Estimated by a model fitted to DFT

Compound  Method  Remark  Ideal work of separation (W$_{sep}$) [J m⁻²]
Y (0001) bonded to ZnTiO$_{3}$ (0001) (ilmenite type)  ML-r2SCAN+rVV10  this method failed a lab check: a work of adhesion's change between two substrates  2.78